Estimated by a model fitted to DFT

crystal & method & remark & result \\
\hline
AlNbO4(001) covered by Sb2Te(0001) & ML-estimated r2SCAN+rVV10 & this method failed a lab check: work of separation & ideal work of separation (W_sep) 0.3 J/m2 \\
ε-GaSe(0001) covered by ZrSi2(001) & ML-estimated r2SCAN+rVV10 & this method failed a lab check: work of separation & ideal work of separation (W_sep) 0.4 J/m2 \\
TaB(001) covered by TiB2(10-12) & ML-estimated r2SCAN+rVV10 & - & ideal work of separation (W_sep) 4.3 J/m2 \\
SrGeTeO6(0001) covered by Na3P(10-10) & ML-estimated r2SCAN+rVV10 & - & ideal work of separation (W_sep) 1.3 J/m2 \\
NbC(100) covered by Sc5Si3(10-10) & ML-estimated r2SCAN+rVV10 & - & ideal work of separation (W_sep) 2.6 J/m2 \\
Ru(10-10) covered by PrMg2(100) & ML-estimated r2SCAN+rVV10 & - & ideal work of separation (W_sep) 3.8 J/m2 \\
C2/m SrBi2O4(100) on F-43m BP(100) & ML-estimated r2SCAN+rVV10 & - & ideal work of separation (W_sep) 0.9 J/m2 \\
As2O5(100) covered by ZnRh2O4(100) & ML-estimated r2SCAN+rVV10 & - & ideal work of separation (W_sep) 2 J/m2 \\
AgGaS2(101) covered by Sr2Nb2O7(010) & ML-estimated r2SCAN+rVV10 & - & ideal work of separation (W_sep) 0.4 J/m2 \\
CdTe(100) covered by NbP(001) & ML-estimated r2SCAN+rVV10 & this method failed a lab check: work of separation & ideal work of separation (W_sep) 2.4 J/m2 \\
AgGaS2(101) covered by LaRh2(100) & ML-estimated r2SCAN+rVV10 & this method failed a lab check: work of separation & ideal work of separation (W_sep) 2.4 J/m2 \\
B13C2(01-15) covered by NdCd(110) & ML-estimated r2SCAN+rVV10 & - & ideal work of separation (W_sep) 3.1 J/m2 \\
MoP(0001) covered by Ti2N(111) & ML-estimated r2SCAN+rVV10 & - & ideal work of separation (W_sep) 5 J/m2 \\
ZrS3(001) covered by La2BiO2(103) & ML-estimated r2SCAN+rVV10 & this method failed a lab check: work of separation & ideal work of separation (W_sep) 0.7 J/m2 \\
RbErO2(0001) covered by RbGeI3(110) & ML-estimated r2SCAN+rVV10 & - & ideal work of separation (W_sep) 0.3 J/m2 \\
Tl2PtCl6(100) covered by Ag2BaSnS4(001) & ML-estimated r2SCAN+rVV10 & - & ideal work of separation (W_sep) 0.4 J/m2 \\
CaWO4(001) covered by WN(10-12) & ML-estimated r2SCAN+rVV10 & this method failed a lab check: work of separation & ideal work of separation (W_sep) 1.7 J/m2 \\
I4/mcm CuAl2(211) on P6/mmm NdGa2(10-12) & ML-estimated r2SCAN+rVV10 & - & ideal work of separation (W_sep) 2.4 J/m2 \\
Ti2AlC(0001) covered by CuAu(110) & ML-estimated r2SCAN+rVV10 & - & ideal work of separation (W_sep) 4.4 J/m2 \\
Pnma Ni2Si(101) on Fm-3m Pd(110) & ML-estimated r2SCAN+rVV10 & - & ideal work of separation (W_sep) 4.2 J/m2 \\
Nb5Se4(100) covered by Pt(100) & ML-estimated r2SCAN+rVV10 & - & ideal work of separation (W_sep) 2.4 J/m2 \\
NdTe(100) covered by TiC(100) & ML-estimated r2SCAN+rVV10 & - & ideal work of separation (W_sep) 1.4 J/m2 \\
I4/m Nb5Te4(110) on P63/mmc BaAgP(10-12) & ML-estimated r2SCAN+rVV10 & this method failed a lab check: work of separation & ideal work of separation (W_sep) 0.7 J/m2 \\
LaTaO4(100) covered by Ag5SbS4(010) & ML-estimated r2SCAN+rVV10 & - & ideal work of separation (W_sep) 0.5 J/m2 \\
Cu3NbSe4(100) covered by MnAl(001) & ML-estimated r2SCAN+rVV10 & this method failed a lab check: work of separation & ideal work of separation (W_sep) 1.5 J/m2 \\
P-4m2 InGaSb2(001) [zincblende (100)] on F-43m AlSb(110) & ML-estimated r2SCAN+rVV10 & - & ideal work of separation (W_sep) 0.8 J/m2 \\
LaGa2(10-11) covered by Au(111) & ML-estimated r2SCAN+rVV10 & - & ideal work of separation (W_sep) 2.3 J/m2 \\
Fm-3m Ag(100) on I4/mcm V5Si3(100) & ML-estimated r2SCAN+rVV10 & - & ideal work of separation (W_sep) 2.7 J/m2 \\
Ca(111) on MgSiN2(100) (β-NaFeO2 structure) & ML-estimated r2SCAN+rVV10 & this method failed its lab check & separation work 2 J/m2 \\
NiF2(100) covered by Ti2O3(11-20) & ML-estimated r2SCAN+rVV10 & this method failed a lab check: work of separation & ideal work of separation (W_sep) 2.3 J/m2 \\
RbI(100) covered by AlN(10-10) & ML-estimated r2SCAN+rVV10 & - & ideal work of separation (W_sep) 0.7 J/m2 \\
tetragonal HfO2(100) covered by Mo(100) & ML-estimated r2SCAN+rVV10 & this method failed a lab check: work of separation & ideal work of separation (W_sep) 2 J/m2 \\